According to ML-DFT-r2SCAN, Ti3Pd5 on AlGaN2(000-1) has an energy per unit interface area of 0.74 J m⁻².
According to ML-DFT-r2SCAN, NbIr3 on O-terminated diamond(001) has an energy per unit interface area of -0.83 J m⁻².
According to ML-DFT-r2SCAN, a HfRh3/AlAs(001) stack has an energy per unit interface area of 0.41 J m⁻².
At the ML-DFT-r2SCAN level, a HfOs/AlGaSb2(001) stack shows an energy per unit interface area of 0.96 J m⁻².